Machine-learning estimates, not calculations

formula; method; remark; work of separation W_sep [J/m²]
hexagonal Nb3Se4(10-10) on top of hexagonal PtSn(10-10); ML-estimated r2SCAN+rVV10; -; 1.34
orthorhombic FeP2(101) on top of tetragonal BaCu2O2(001); ML-estimated r2SCAN+rVV10; -; 1.69
trigonal TiSe2(0001) on top of trigonal PtS2(0001); ML-estimated r2SCAN+rVV10; this method failed a lab check: work of separation; 0.36
Pnma GdGaO3(001) on Pmc21 AlGaN2(100) [wurtzite (11-20)]; ML-estimated r2SCAN+rVV10; -; 2.59
cubic LuRh2(111) on top of cubic Ti2C(111); ML-estimated r2SCAN+rVV10; -; 5.6
tetragonal RbAlF4(111) on top of orthorhombic K2S3(010); ML-estimated r2SCAN+rVV10; -; 0.68
R-3c LaCuO3(01-12) on Pm-3m ScPd3(110); ML-estimated r2SCAN+rVV10; -; 4.26
monoclinic Ni3Sn4(001) on top of rhombohedral Pt3Te4(0001); ML-estimated r2SCAN+rVV10; -; 1
tetragonal YSi2(101) on top of cubic TiIr3(110); ML-estimated r2SCAN+rVV10; -; 4.92
hexagonal VP(10-10) on top of trigonal SrMg2Bi2(0001); ML-estimated r2SCAN+rVV10; this method failed a lab check: work of separation; 0.85
hexagonal WC(10-10) on top of orthorhombic Sb2Se3(100); ML-estimated r2SCAN+rVV10; this method failed a lab check: work of separation; 0.91
cubic BAs(111)A on top of orthorhombic SrZnO2(001); ML-estimated r2SCAN+rVV10; -; 2.67
cubic RbBr(110) on top of cubic BAs(110); ML-estimated r2SCAN+rVV10; -; 0.45
tetragonal CuGaSe2(101) on top of cubic TlBr(110); ML-estimated r2SCAN+rVV10; -; 0.36
D022 NbGa3(101) on top of orthorhombic MoO3(100); ML-estimated r2SCAN+rVV10; this method failed a lab check: work of separation; 1.5
Pd(111) on AlN(11−20); ML-estimated r2SCAN+rVV10; this method failed its lab check; 2.35